According to ML-r2SCAN+rVV10, the Mg(0001) [P63/mmc]/RbGeI3(110) [Pm-3m] interface (remark: this method failed a lab check) has a work of separation W_sep of 0.4 J m-2.

At the ML-r2SCAN+rVV10 level, the Pd5B2(100) [C2/c]/ZnTe(110) [F-43m] interface (remark: this method failed a lab check) shows a work of separation W_sep of 1.4 J m-2.

According to ML-r2SCAN+rVV10, the LuMg(100) [Pm-3m]/CrO2(100) [P42/mnm] interface (remark: this method failed a lab check) has a work of separation W_sep of 5.9 J m-2.

According to ML-r2SCAN+rVV10, the AlP(110) [F-43m]/CuInS2(101) [I-42d] interface (remark: this method failed a lab check) has a work of separation W_sep of 1.1 J m-2.

At the ML-r2SCAN+rVV10 level, the CaMgC2O6(10-14) [R-3]/KZnF3(100) [Pm-3m] interface (remark: this method failed a lab check) shows a work of separation W_sep of 0.9 J m-2.

According to ML-r2SCAN+rVV10, the Ba3As2O8(01-12) [R-3m]/AlN(10-10) [P63mc] interface (remark: this method failed a lab check) has a work of separation W_sep of 1.5 J m-2.

According to ML-r2SCAN+rVV10, the ZnSiN2(010) [Pna21]/Ga2Te5(101) [I4/m] interface, lattice match 3 (remark: this method failed a lab check) has a work of separation W_sep of 0.9 J m-2.

According to ML-r2SCAN+rVV10, I4/mcm Ir3Si(001) on P2/c InTaO4(010) (remark: this method failed a lab check) has a work of separation W_sep of 1.9 J m-2.

According to ML-r2SCAN+rVV10, the PrScO3(100) [Pnma]/CeO2(110) [Fm-3m] interface (remark: this method failed a lab check) has a work of separation W_sep of 1.6 J m-2.

At the ML-r2SCAN+rVV10 level, the BaTiO3(11-20) [R3m]/WS2(0001) [R3m] interface (remark: this method failed a lab check) shows a work of separation W_sep of 0.3 J m-2.

At the ML-r2SCAN+rVV10 level, the MgSb2O6(100) [P42/mnm]/Ga2Se3(010) [Cc] interface (remark: this method failed a lab check) shows a work of separation W_sep of 0.8 J m-2.

According to ML-r2SCAN+rVV10, the Ti3Al(0001) [P63/mmc]/TiN(100) [Fm-3m] interface (remark: this method failed a lab check) has a work of separation W_sep of 3.0 J m-2.